Surrogate-model predictions for materials that may not exist (not simulated directly):

When NpTl2VCuCl11 (P-421c) is calculated with ML-r²SCAN+U shifted to the HSE06 gap, the threshold energy for direct absorption of 1 per micrometer is 1.92 eV.

When AuAlTe2 (Ibam) is calculated with ML-r²SCAN+rVV10 shifted to the HSE06 gap, the threshold energy for direct absorption of 1 per micrometer is 2.04 eV.

We ran ML-r²SCAN+U shifted to the HSE06 gap on CsCaCeBr6 (P-31c) and found that its threshold energy for direct absorption of 1 per micrometer is 6.31 eV.

When C20H18CdN2S10 (P-1) is calculated with ML-r²SCAN+rVV10 shifted to the HSE06 gap, the threshold energy for direct absorption of 1 per micrometer is 2.50 eV.

When TlAg3ZrS4 (P-43m) is calculated with ML-r²SCAN+rVV10 shifted to the HSE06 gap, the threshold energy for direct absorption of 1 per micrometer is 3.30 eV.

We ran ML-r²SCAN shifted to the HSE06 gap on K3DyGa3B12S12I (P6322) and found that its threshold energy for direct absorption of 1 per micrometer is 3.83 eV.

We ran ML-r²SCAN shifted to the HSE06 gap on Sr5Dy8Zn4O21 (P21) and found that its threshold energy for direct absorption of 1 per micrometer is 5.14 eV.

When Al12Ga8C5N10O5 (P4/n) is calculated with ML-r²SCAN+rVV10 shifted to the HSE06 gap, the threshold energy for direct absorption of 1 per micrometer is 3.68 eV.

We ran ML-r²SCAN shifted to the HSE06 gap on Cu2InGaS4 (I-4) and found that its threshold energy for direct absorption of 1 per micrometer is 1.73 eV.

When AlZn3Te6P (P21/c) is calculated with ML-r²SCAN+rVV10 shifted to the HSE06 gap, the threshold energy for direct absorption of 1 per micrometer is 1.74 eV.

When Be2GeSiAs4 (I-4) is calculated with ML-r²SCAN+rVV10 shifted to the HSE06 gap, the threshold energy for direct absorption of 1 per micrometer is 2.38 eV.

We ran ML-r²SCAN+U shifted to the HSE06 gap on K2MnSbO3F4 (P21/c) and found that its threshold energy for direct absorption of 1 per micrometer is 3.74 eV.

When ZnAt (Pbcn) is calculated with ML-r²SCAN+rVV10 shifted to the HSE06 gap, the threshold energy for direct absorption of 1 per micrometer is 2.27 eV.

We ran ML-r²SCAN+rVV10 shifted to the HSE06 gap on Ra5OSe4 (I4) and found that its threshold energy for direct absorption of 1 per micrometer is 3.04 eV.

When Ba2LaAsO6 (Fm-3m) is calculated with ML-r²SCAN shifted to the HSE06 gap, the threshold energy for direct absorption of 1 per micrometer is 6.07 eV.

When Lu7NbCd7O20 (P21/c) is calculated with ML-r²SCAN shifted to the HSE06 gap, the threshold energy for direct absorption of 1 per micrometer is 3.89 eV.